Q: What does ML-r2SCAN+rVV10 shifted to the HSE06 gap give for rhombohedral ordered KCd0.5Hg0.5I3 (#146)?
A: The long-wavelength birefringence is 0.027.

Q: What does ML-r2SCAN+rVV10 shifted to the HSE06 gap give for orthorhombic Gd3Rb3Si3Se4S8 (#38)?
A: The long-wavelength birefringence is 0.07.

Task: estimate the ML-r2SCAN shifted to the HSE06 gap with spin–orbit coupling result for Ag2CaPbCl6 (R3).
Answer: long-wavelength birefringence 0.022

Q: What does ML-r2SCAN+rVV10 shifted to the HSE06 gap give for monoclinic C9H13ZrO4 (#9)?
A: The long-wavelength birefringence is 0.09.

Q: What does ML-r2SCAN+rVV10 shifted to the HSE06 gap give for rhombohedral GeSb2S6 (#146)?
A: The long-wavelength birefringence is 0.3.

Q: What does ML-r2SCAN+rVV10 shifted to the HSE06 gap give for trigonal triniobium octachloride (Nb3Cl8) (#164)?
A: The long-wavelength birefringence is 0.6.

Task: estimate the ML-r2SCAN shifted to the HSE06 gap result for monoclinic MgSrNa2F6 (#14).
Answer: long-wavelength birefringence 0.003

Q: What does ML-r2SCAN+rVV10 shifted to the HSE06 gap give for hexagonal Co2In3Cs3Te3Cl12 (#194)?
A: The long-wavelength birefringence is 0.10.

Q: What does ML-r2SCAN+rVV10 shifted to the HSE06 gap give for KSi (P212121)?
A: The long-wavelength birefringence is 0.06.

Q: What does ML-r2SCAN shifted to the HSE06 gap give for Ca5NbN5 (Pbcm)?
A: The long-wavelength birefringence is 0.03.

Q: What does ML-r2SCAN+rVV10 shifted to the HSE06 gap give for Sb3AsO6 (P21)?
A: The long-wavelength birefringence is 0.08.

Task: estimate the ML-r2SCAN+rVV10 shifted to the HSE06 gap result for monoclinic PuSc2Na2S6 (#12).
Answer: long-wavelength birefringence 0.3

Task: estimate the ML-r2SCAN+U shifted to the HSE06 gap result for monoclinic FeNiSrF7 (#9).
Answer: long-wavelength birefringence 0.025

Task: estimate the ML-r2SCAN+rVV10 shifted to the HSE06 gap result for hexagonal ordered BaTe0.5S0.5 (#194).
Answer: long-wavelength birefringence 0.021

Q: What does ML-r2SCAN+rVV10 shifted to the HSE06 gap give for trigonal InTlGeCl6 (#149)?
A: The long-wavelength birefringence is 0.020.

Q: What does ML-r2SCAN+rVV10 shifted to the HSE06 gap give for triclinic Ca2Ge3F15 (#1)?
A: The long-wavelength birefringence is 0.012.

Task: estimate the ML-r2SCAN shifted to the HSE06 gap result for monoclinic ordered K1.5Li0.5MgSn (#6).
Answer: long-wavelength birefringence 0.6

Task: estimate the ML-r2SCAN shifted to the HSE06 gap result for orthorhombic HgBa2F6 (#71).
Answer: long-wavelength birefringence 0.0027

Task: estimate the ML-r2SCAN shifted to the HSE06 gap result for InBiV2O8 (I4/mcm).
Answer: long-wavelength birefringence 0.14

Task: estimate the ML-r2SCAN shifted to the HSE06 gap result for tetragonal InRh2Ta2Sb (#122).
Answer: long-wavelength birefringence 0.008

Q: What does ML-r2SCAN shifted to the HSE06 gap give for In3LiSiSe7 (P63)?
A: The long-wavelength birefringence is 0.027.

Task: estimate the ML-r2SCAN+U shifted to the HSE06 gap result for Ba2TaVCrP2O13 (P21).
Answer: long-wavelength birefringence 0.05

Q: What does ML-r2SCAN+rVV10 shifted to the HSE06 gap give for NaKCdTe2 (P3m1)?
A: The long-wavelength birefringence is 0.04.

Q: What does ML-r2SCAN+U+rVV10 shifted to the HSE06 gap give for monoclinic V3MgCl8 (#12)?
A: The long-wavelength birefringence is 0.06.

Q: What does ML-r2SCAN+rVV10 shifted to the HSE06 gap give for C4H5N2SCl (Cmcm)?
A: The long-wavelength birefringence is 0.5.

Task: estimate the ML-r2SCAN+rVV10 shifted to the HSE06 gap result for monoclinic Pa3NpLi4Te8Cl4 (#11).
Answer: long-wavelength birefringence 0.6

Task: estimate the ML-r2SCAN+U shifted to the HSE06 gap result for TlCrP2O7 (P21/c).
Answer: long-wavelength birefringence 0.018

Q: What does ML-r2SCAN shifted to the HSE06 gap give for orthorhombic barium tetraborate (BaB4O7) (#31)?
A: The long-wavelength birefringence is 0.007.

Task: estimate the ML-r2SCAN+rVV10 shifted to the HSE06 gap result for trigonal GeP18H14NO2 (#162).
Answer: long-wavelength birefringence 0.12

Task: estimate the ML-r2SCAN+rVV10 shifted to the HSE06 gap result for K2ZrAs2S6 (P-3).
Answer: long-wavelength birefringence 0.4

Task: estimate the ML-r2SCAN+rVV10 shifted to the HSE06 gap result for orthorhombic CeSBr (#61).
Answer: long-wavelength birefringence 0.06

Q: What does ML-r2SCAN shifted to the HSE06 gap give for trigonal La6Ge2RuS14 (#143)?
A: The long-wavelength birefringence is 0.025.